Source of all values: a machine-learned model estimating the named method's output, not calculations or measurements. Some random noise has been added.

Here the segregation energy (final minus initial energy as the dopant leaves the semiconductor interior for the best interface site) for the Os (hcp)/SiGe(001) interface with substitutional As on the Si site (remark: an idealized interface) is given by ML-estimated r2SCAN as -0.48 eV.
Q: What is the ML-estimated HSE06 binding energy (separated minus paired, all defects neutral) for F substituting for N next to F on the N sublattice in cubic BN? A: about 0.98 eV.
Turning to the Pd_i defect and substitutional Sb on the Si site in adjacent positions in the SiGe, ordered as zinc blende (the real alloy is random) lattice, the ML-estimated HSE06 neutral binding energy (referenced to the two isolated neutral defects, positive if pairing is favoured) amounts to about 0.4 eV.
For an interstitial Nb atom at the boundary between Ge(001) and a film of CoSi2 (fluorite type) (remark: an idealized interface), ML-estimated r2SCAN gives the segregation energy as about -3.84 eV.
Here the interfacial segregation energy (energy at the preferred interface site, taking the semiconductor interior as zero) for substitutional S on the Si site at the boundary between Si(001) and a film of amorphous SnO2 (remark: an idealized interface; a learned potential made the glass) is given by ML-estimated r2SCAN as -1.9 eV.
ML-estimated HSE06 defect-pair binding energy (all species neutral, positive for attraction) for N occupying one Mo site next to an adsorbed Na atom in monolayer MoTe2: 2.3 eV.
The interface segregation energy obtained with ML-estimated r2SCAN for N on the Si sublattice at the amorphous Sc2O3/Si3Ge(001) interface (remark: an idealized interface; a learned potential made the glass) is -2.2 eV.
[ML-estimated r2SCAN+rVV10] The work of adhesion (energy per area to part the interface into relaxed surfaces, leaving the impurity where the energy is lower) for the Sn(100)/rock salt-type LiF(001) interface with 11.3 atoms/nm² of Cl (remark: this method failed a lab check: a work of adhesion's change between two substrates) is 0.4 J/m².
The ML-estimated r2SCAN+rVV10 value of the separation energy per unit area (after relaxation, impurity kept on the side that minimizes the energy) for the interface between TiN(001) and TiSi2(001) (C49 structure) containing 0.55 ML of Ti (remark: this method has passed no lab check, and failed one on pairs that react) is 4.0 J/m2.
Property: binding energy; system: Si with Sc occupying one Si site sitting right next to the Br-on-Si substitution (remark: all defects neutral); ML-estimated HSE06 value: 3.00 eV.
In the ML-estimated r2SCAN+rVV10 description of the Pd(111)/Hf-ended SrHfO3(101) (orthorhombic perovskite structure) boundary decorated with Cr at a dose of 3.0e14 cm^-2 (remark: this method failed a lab check: a work of adhesion's change between two substrates), the work of separation is 2.6 J/m2.
With the ML-estimated HSE06 functional, the binding energy (neutral pair relative to its separate neutral parts, positive if bound) for a substitutional Na atom directly beside an interstitial Nb atom in germanium works out to about 2.9 eV.
For an interstitial Fe atom and the Mn_Zn substitutional defect on neighbouring sites in ZnO (P63mc), the ML-estimated HSE06 defect binding energy (pair and separate parts all uncharged, positive means bound) is 1.75 eV.
Here the neutral-pair binding energy for the first-neighbour pair formed by S substituting for O and Li substituting for Ti in rutile TiO2 is given by ML-estimated HSE06 as about 1.4 eV.
The predicted film-substrate work of separation (including relaxation, with the impurity remaining on the surface where it is more stable) for Co(0001) bonded to TaN-ended ε-Fe2N-type Ta2N(-12-11) with a sheet density of 4.9e14 B atoms per cm² in between (remark: this method has passed no lab check, and failed one on pairs that react), using ML-estimated r2SCAN+rVV10, is 4.4 J/m2.
If ML-estimated r2SCAN is used for an interstitial Ag atom at the Si(001) face beneath a layer of amorphous Ta0.9Nb0.1O2.5 (remark: an idealized interface; a learned potential made the glass), the resulting segregation energy (negative when the best interface site is more stable than a site inside the semiconductor) is about -0.7 eV.
The ML-estimated r2SCAN result for the segregation energy (energy change on moving the dopant from inside the semiconductor to its most stable interface site) of the O interstitial at the interface between La5Si3 and Si(001) (remark: an idealized interface) is -1.97 eV.
